{"formula": "amorphous TiO2-SiO2-HfO2 (43 mol% SiO2 and 12 mol% HfO2, balance TiO2)", "xc": "ML-r2SCAN+rVV10", "remark": "a learned potential made the glass", "elastic modulus [GPa]": 85}
{"formula": "Co75Zr14W11 glass", "xc": "ML-DFT (r2SCAN)", "remark": "a learned potential made the glass; the modulus is about 15% above a fully relaxed glass's", "elastic modulus [GPa]": 149}
{"formula": "amorphous Fe61B32Mg7", "xc": "ML-DFT (r2SCAN)", "remark": "a learned potential made the glass; the modulus is about 15% above a fully relaxed glass's", "elastic modulus [GPa]": 184}
{"formula": "amorphous Si0.8Lu0.2O0.58N0.88", "xc": "ML-r2SCAN+rVV10", "remark": "a learned potential made the glass", "elastic modulus [GPa]": 160}
{"formula": "amorphous Se46S36Al18", "xc": "ML-r2SCAN+rVV10", "remark": "a learned potential made the glass", "elastic modulus [GPa]": 17.3}
{"formula": "amorphous SiO2-Sc2O3 (molar ratio 71:29)", "xc": "ML-r2SCAN+rVV10", "remark": "a learned potential made the glass", "elastic modulus [GPa]": 87}
{"formula": "amorphous Ge55S45", "xc": "ML-r2SCAN+rVV10", "remark": "a learned potential made the glass", "elastic modulus [GPa]": 38.9}
{"formula": "amorphous HfO2-Ta2O5-PbO (molar ratio 49.4:17.6:32.9)", "xc": "ML-r2SCAN+rVV10", "remark": "a learned potential made the glass", "elastic modulus [GPa]": 80}
{"formula": "amorphous HfO2-La2O3-Ta2O5 (molar ratio 65.8:28.2:6)", "xc": "ML-r2SCAN+rVV10", "remark": "a learned potential made the glass", "elastic modulus [GPa]": 107}
{"formula": "Cu59W41 glass", "xc": "ML-DFT (r2SCAN)", "remark": "a learned potential made the glass; the modulus is about 15% above a fully relaxed glass's", "elastic modulus [GPa]": 140}
{"formula": "amorphous HfO2-ZrO2-Ta2O5 (molar ratio 78.7:14.9:6.4)", "xc": "ML-r2SCAN+rVV10", "remark": "a learned potential made the glass", "elastic modulus [GPa]": 144}
{"formula": "amorphous La2O3-SiO2-Al2O3 (molar ratio 84.1:13.1:2.8)", "xc": "ML-r2SCAN+rVV10", "remark": "a learned potential made the glass", "elastic modulus [GPa]": 78}
{"formula": "amorphous Ta79H21 (ρ = 2.201 g/cm³)", "xc": "ML-r2SCAN+rVV10", "remark": "a learned potential made the glass", "elastic modulus [GPa]": 164}
{"formula": "amorphous Te53Si35W12", "xc": "ML-r2SCAN+rVV10", "remark": "a learned potential made the glass", "elastic modulus [GPa]": 26.3}
{"formula": "amorphous La92Fe6Ba2 oxide", "xc": "ML-r2SCAN+rVV10", "remark": "a learned potential made the glass", "elastic modulus [GPa]": 75}
{"formula": "amorphous Ge41Sb23Te19Se17", "xc": "ML-r2SCAN+rVV10", "remark": "a learned potential made the glass", "elastic modulus [GPa]": 33.3}